ML estimates:

- Ag2CuPSe4 in I-4, interstitial H: an ML model of the study of a defect (r2SCAN, against HSE06's band edges) (remark: further charges may be stable) defect's formation energy in mid-gap, under the growth that favours it 1.5 eV
- monoclinic LaLuSe3 in P2/m, point defect Ce_{La}, in the growth that favours it most: ML-r2SCAN+rVV10 with HSE06 band edges (remark: further charges may be stable) formation energy with Fermi level in mid gap 0.2 eV